formula; symmetry; theory; predicted smallest valence-to-conduction band separation at the same k-point [eV]
Ba3GeZr2O9; P-1, No. 2; ML-r²SCAN; 4.39
C14H10MgN6O4; Cc, No. 9; ML-r²SCAN+rVV10; 3.17